Estimates, from a fitted model

Columns: ML-estimated coefficient of linear thermal expansion [10⁻⁶ K⁻¹]; ML-estimated Young's modulus [GPa]; ML-estimated Debye temperature Θ_D [kelvin]
KSrCl₃ is 31.4 27.7 221
KGaTe₂ is 27.5 29.5 164
CLiRe2Si is 8.3 221 334
Fe₃CrO₆ is 9.6 211 586
ordered Al₁.₅In₀.₅Te₃ is 10.8 36.5 186
Cd₀.₉₄Mg₀.₀₆ [P6₃/mmc, No. 194] is 29.6 54 190
Ni₅B₂ is 11.3 235 480
Li3In3Ru is 21.5 71 252
AgMn0.29Co0.71O2.058 is 8.0 124 332
V0.94Nb0.06ClO0.43 [R-3m] is 14.9 68 291
CrAlB₄ is 8.4 453 1050
LiAlS₂ is 9.0 60 420
KTa2O4 is 9.6 204 389
CaCoC2O6 [R-3] is 13.4 116 534
Fe₅GeB₂ [I4/mcm, No. 140] is 10.9 246 511
Au0.99Ge0.01 is 15.7 68 157